{"compound": "B12CCr9PY2", "space_group": "P3m1", "method": "ML-r²SCAN", "average linear thermal expansivity at T = 300 K [×10⁻⁶ K⁻¹]": 6}